Output of a DFT surrogate for real and hypothetical materials (not simulated directly)

compound	symmetry	method	predicted band gap [eV]
Zr3Bi4	P6_3/m, No. 176	ML-r²SCAN+rVV10	0.0
C32H30N6O6V2	P-1, No. 2	ML-r²SCAN+rVV10	1.8